Estimates, from a fitted model

In Tb6As, ML-estimated melting temperature T_m is 1583 K.
In Ta2InN, ML-estimated shear modulus is 80 GPa.
In Sb0.4As1.6S3, ML-estimated band gap E_g is 1.6 electron-volts.
In SrAlSnH0.99F0.01, ML-estimated mean atomic volume is 23 Å³.
In Ba3Li3Ni4P4, ML-estimated Poisson's ratio is 0.21.
In CrTeI, ML-estimated band gap E_g is 1.2 electron-volts.
In GdYSeO2, ML-estimated static dielectric constant is 10.8.